Source of all values: a machine-learned model estimating the named method's output, not calculations or measurements. Some random noise has been added.

Going by ML-predicted r2SCAN meta-GGA, the interfacial segregation energy (energy at the preferred interface site, taking the semiconductor interior as zero) for the nitrogen interstitial where Ni4B3 meets Si(100) (remark: an idealized interface) should be -1.8 eV.
For indium substituting for Ge at the interface of ZrSi on Ge(111) (remark: an idealized interface), ML-predicted r2SCAN meta-GGA gives the interfacial segregation energy as about -1.4 eV.
With exchange and correlation described by ML-predicted r2SCAN meta-GGA, the interfacial dopant segregation energy for a substitutional arsenic atom at the interface of Si(110) with an overlayer of Zr3Au (remark: an idealized interface) is about -0.5 eV.
Next is substitutional nitrogen on the Ge site at the buried interface of ZrSi (FeB type)-covered Ge(111) (remark: an idealized interface), where ML-predicted r2SCAN meta-GGA puts the best-site segregation energy (interface minus semiconductor interior) at -3.6 eV.
For ScGe (CrB type) on Si(100) with the arsenic-on-Si substitution at the interface (remark: an idealized interface), the ML-predicted r2SCAN meta-GGA segregation energy is -1.58 eV.
For interstitial ruthenium placed at the TiSe-on-Si(100) interface (remark: an idealized interface), the segregation energy (dopant energy at the best interface site minus that inside the semiconductor) at the ML-predicted r2SCAN meta-GGA level of theory is -1.6 eV.
Applied to Ru2Si on SiGe(100) with one nickel atom in an interstitial position at the interface (remark: an idealized interface), ML-predicted r2SCAN meta-GGA gives the interfacial segregation energy as -1.1 eV.
With ML-predicted r2SCAN meta-GGA, the minimum segregation energy (interface minus semiconductor interior, at the most favourable site) for selenium occupying one Si site at the Si(110) face beneath a layer of V3Pd (remark: an idealized interface) is -2.34 eV.
The ML-predicted r2SCAN meta-GGA value of the dopant segregation energy (positive if the dopant prefers the semiconductor interior to every interface site) for the iron interstitial at an interface site in the NiB/Si(100) stack (remark: an idealized interface) is -2.3 eV.
Next is interstitial nitrogen at the Ge(100) face beneath a layer of CaGe (remark: an idealized interface), where ML-predicted r2SCAN meta-GGA puts the segregation energy (negative when the best interface site is more stable than a site inside the semiconductor) at -3.6 eV.
